Surrogate-model predictions

compound  symmetry  system  theory  migration barrier [eV]
monoclinic ZrO2  P2_1/c, #14  Mo_i diffusion, monoclinic, net charge +4  ML-predicted HSE06  2.28
cubic AlAs  F-43m, #216  vacancy-mediated Ca diffusion on the Al sublattice, zinc-blende, net charge -4  estimated r²SCAN  2.11
cubic ZnSe  F-43m, #216  P_i diffusion, zinc-blende, singly negative  ML-HSE06  0.88
cubic SiC  F-43m, #216  Ti_i diffusion, 3C, net charge 0  estimated HSE06  2.25
cubic CaF2  Fm-3m, #225  Cr_i diffusion, fluorite-type, doubly positive  ML-predicted HSE06  1.87
cubic CdTe  F-43m, #216  vacancy-mediated W diffusion on the Cd sublattice, zinc-blende, doubly positive  ML-r²SCAN  1.75
cubic Pt  Fm-3m, #225  vacancy-mediated Hf diffusion on the Pt sublattice, fcc  ML-r²SCAN  1.58
cubic Sc2O3  Ia-3, #206  Sb_i diffusion, bixbyite, singly positive  ML-estimated r²SCAN  1.23
cubic BAs  F-43m, #216  C_i diffusion, zinc-blende, singly negative  ML-estimated r²SCAN  1.26
cubic ZnTe  F-43m, #216  Mn_i diffusion, zinc-blende, singly positive  ML-estimated HSE06  0.49
cubic Cu2O  Pn-3m, #224  P_i diffusion, cuprite, singly positive  ML-predicted HSE06  0.94
GaSb  F-43m  B migration by the interstitial mechanism, zinc-blende, charge -1  surrogate r²SCAN  0.72